Q: What does ML-r2SCAN+rVV10 give for LiBa4SbS3 (P63/mmc)?
A: The shear modulus is 24.1 GPa.